Estimated by a model fitted to DFT

When a N interstitial adjacent to a substitutional Te impurity at the N site in wurtzite gallium(III) nitride is calculated with ML-predicted HSE06 hybrid DFT, the pairing energy for Te_N[2+] + N_i[2+] → (Te_N–N_i)[4+] (positive = bound) is -0.8 eV.